Formula  Theory  Remark  Work of interfacial separation per unit area [J m⁻²]
Sr (111)/N-terminated Ta2N (11−21) interface  ML-r2SCAN+rVV10  this method failed a lab check  1.67